| Crystal | Functional | Remark | n-type barrier height [eV] |
|---|---|---|---|
| PtGeSe(010) contacted by Y3Ge5(011) | ML-r2SCAN+rVV10 with HSE06 band edges | this method failed a lab check | 0.2 |